Estimates for ideal, clean interfaces

{"formula": "Bi2SiO5 (110) grown on MgCN2 (01-12)", "xc": "ML-r²SCAN+rVV10", "separation work [J/m2]": 0.72}
{"formula": "Ta2Te3 (20-1) grown on ZrGe (001)", "xc": "ML-r²SCAN+rVV10", "separation work [J/m2]": 0.8}
{"formula": "Pnma SrRuO3(100) on Fd-3m LaRh2(110)", "xc": "ML-r²SCAN+rVV10", "separation work [J/m2]": 3.52}
{"formula": "Mo (100) grown on IrGe4 (0001)", "xc": "ML-r²SCAN+rVV10", "separation work [J/m2]": 4.15}
{"formula": "fcc Co (110) grown on Hf (0001)", "xc": "ML-r²SCAN+rVV10", "separation work [J/m2]": 4.69}
{"formula": "Sn(100) on Nb2C(01−12) (anti-CdI2 structure)", "xc": "ML-r²SCAN+rVV10", "remark": "this method has passed no lab check, and failed one on pairs that react", "ideal work of separation (W_sep) [J/m2]": 2.46}
{"formula": "TiTe2 (0001) grown on hexagonal C (0001)", "xc": "ML-r²SCAN+rVV10", "separation work [J/m2]": 0.34}
{"formula": "RbN3 (112) grown on CuAlTe2 (110)", "xc": "ML-r²SCAN+rVV10", "separation work [J/m2]": 0.39}
{"formula": "V2AlC (0001) grown on TiPtSn (110)", "xc": "ML-r²SCAN+rVV10", "remark": "this method failed a lab check: work of separation", "separation work [J/m2]": 4.09}
{"formula": "K (110) in contact with YSi (010)", "xc": "ML-r²SCAN+rVV10", "remark": "this method has passed no lab check, and failed one on pairs that react", "ideal work of separation (W_sep) [J/m2]": 0.56}
{"formula": "Ba(110) on S-ended Ti2SC(0001) (211 MAX structure)", "xc": "ML-r²SCAN+rVV10", "remark": "this method has passed no lab check, and failed one on pairs that react", "ideal work of separation (W_sep) [J/m2]": 2.35}
{"formula": "CoGe2 (201) grown on Nb2GaC (0001)", "xc": "ML-r²SCAN+rVV10", "separation work [J/m2]": 4.5}